Estimates, from a fitted model

Columns: ML-estimated band gap [eV]; ML-estimated isotropic shear modulus [GPa]; ML-estimated formation enthalpy [eV per atom]; ML-estimated bulk modulus [GPa]
CuO0.85S0.15 2.09 18.5 -0.76 72
Ge0.05Pb0.95Se0.98S0.02 0.25 25.9 -0.48 51
Ca2Mg1.52Sr0.48As2O 1.72 45.4 -1.8 62
BaVSe0.15S2.85 0.75 21.4 -1.6 46.7
K2Eu4PtN4Cl2 1.04 27.0 -1.4 57
BaH2CS0.92Se0.08O3F 4.79 16.6 -1.8 33.8
Cs2AgBi0.36Sb0.64Br6 2.14 8.9 -1.2 22.8
Ca2GdInSe5 2.22 23.5 -1.7 48.7
La3AgGeO7 3.89 47.6 -2.9 116
ZnSc2S1.6Se2.4 1.59 29.7 -1.7 74
K8SiAs4 1.05 8.4 -0.58 19.5
CeS1.2Se0.8 1.40 37.2 -2.0 75
RbAgBr2 3.46 7.6 -1.3 20.4
P63mc Ba0.9Mg0.1MnO3 2.30 54 -2.6 111
Sn0.58Ca0.42S 1.61 27.1 -1.3 49.0
LiYMgSe3 2.96 27.0 -1.8 48.0